Neural-network predictions for known or invented materials.

ML-r2SCAN meta-GGA gives Zr3S (P42/n) a bulk modulus of 127 GPa. ML-r2SCAN meta-GGA predicts that the (111) surface of KNaCuP2O7 (P21/c) has an ionization potential of 5.85 eV.